Estimates only: a machine-learned model predicted what each named method would give, and no value below is a calculation or measurement. Some random noise has been added.

If ML-r2SCAN+rVV10 is used for In(101) deposited over B at a dose of 4.0e14 cm^-2 on Ta2C(0001) (anti-CdI2 structure) (remark: this method has passed no lab check, and failed one on pairs that react), the resulting relaxed work of adhesion is about 2.79 J/m².
Result for the Co(0001)/La2SiO5(100) (X1 oxyorthosilicate structure) interface with 8.6e14 atoms/cm² of H (remark: this method failed a lab check: a work of adhesion's change between two substrates), ML-r2SCAN+rVV10 level, film-substrate work of separation (including relaxation, with the impurity remaining on the surface where it is more stable): 0.7 J/m².
Within ML-r2SCAN, the relaxed separation work for a film of TiN(001) on NiGe(210) (MnP structure) with O at 14.0 atoms per nm² at the interface (remark: not checked against measurements) comes to 1.0 J/m2.
With ML-r2SCAN+rVV10, the relaxed separation work (lower of the values for leaving the impurity on the film or on the substrate) for a layer of Ca(111) on a substrate of Ti-ended 211 MAX-type Ti2AlC(0001) with a sheet density of 1.2e15 O atoms per cm² sandwiched between them (remark: this method has passed no lab check, and failed one on pairs that react) is 2.9 J/m².
The ML-r2SCAN prediction for the relaxed separation work (lower of the values for leaving the impurity on the film or on the substrate) of TiN(001) on LaAlO3(11-20) (rhombohedral perovskite structure) with O at an areal density of 8.7 nm^-2 between them (remark: not checked against measurements) is 1.5 J/m².
The ML-r2SCAN data give the impurity-modified work of separation for the Ir(111)-on-Al2O3(01-12) (corundum structure) interface carrying O at 4.1 atoms per nm² (remark: not checked against measurements) as 0.77 J/m2.
This section concerns a layer of Fe(110) on a substrate of TiN(001) (rock salt structure) with an amount of H equivalent to 0.40 ML sandwiched between them (remark: not checked against measurements), whose work of separation (relaxed separated slabs minus the joined interface, per unit area, with the impurity on its preferred side) in ML-r2SCAN is 1.6 J/m².
Note on La2SiO5(100) (X1 oxyorthosilicate structure) coated with Pt(001), with Cl at a coverage of 1/2 ML at the boundary (remark: this method failed a lab check: a work of adhesion's change between two substrates): film-substrate work of separation (including relaxation, with the impurity remaining on the surface where it is more stable) with ML-r2SCAN+rVV10 is 0.7 J/m2.
The short answer is that the ML-r2SCAN relaxed work of adhesion for the Ta(110)/fluorite-type CaF2(111) junction incorporating S at 14.2 atoms per nm² (remark: not checked against measurements) is 0.02 J/m2.
